Ca$_{10}$Mn$_2$Mo$_3$O$_{22}$ [P4] was studied in ML-r²SCAN+U, with HSE06's ε∞, where its static ε$_r$ equals 23.6.
Sc$_2$VPS$_8$ [Cc] was studied in ML-r²SCAN and r²SCAN+rVV10, where its static ε$_r$ equals 10.7.
Tl3UBr6 [P21/c] was studied in ML-r²SCAN+U+rVV10 and HSE06, where its static ε$_r$ equals 11.6.
Within ML-r²SCAN, ThTeO$_5$ [P321] is found to have a static ε$_r$ of 14.8.
Ni$_{34}$Mn$_3$O$_{40}$ [I4/mmm] was studied in ML-r²SCAN+U and PBEsol+U, where its static ε$_r$ equals 12.4.
Nb4Tl2SO12 [P-1] was studied in ML-r²SCAN, where its static ε$_r$ equals 36.6.
In(SeO$_4$)F [C2/c] was studied in ML-r²SCAN, where its static ε$_r$ equals 6.7.
Lu3ONSe2 [C2/m] was studied in ML-r²SCAN and HSE06, where its static ε$_r$ equals 15.0.
Within ML-r²SCAN+rVV10, K3Bi3ZrS8 [I4mm] is found to have a static ε$_r$ of 52.5.
Cd2SiO4 [Pnma] was studied in ML-r²SCAN, where its static ε$_r$ equals 8.5.
Within ML-r²SCAN and r²SCAN+rVV10, Tl$_2$O [R-3m] is found to have a static ε$_r$ of 28.6.
La$_2$FeGaO$_6$ [Pm] was studied in ML-r²SCAN+U and PBEsol+U, where its static ε$_r$ equals 31.7.
Within ML-r²SCAN, Pb$_2$HfO$_4$ [Pbam] is found to have a static ε$_r$ of 23.5.
MnV$_2$O$_4$ [P2$_1$/m] was studied in ML-r²SCAN+U and HSE06, where its static ε$_r$ equals 15.2.
PbMgZnF$_6$ [P-31c] was studied in ML-r²SCAN, where its static ε$_r$ equals 12.8.
CsSi$_3$As$_3$ [P2$_1$/c] was studied in ML-r²SCANh, where its static ε$_r$ equals 9.8.